* Zn4As2Al in Cccm: ML-r²SCAN lowest plasmon energy ħω_pl 15.0 eV
* RhMnGe₂ in #72: ML-r²SCAN maximum sphere-projected spin moment 3.38 μ_B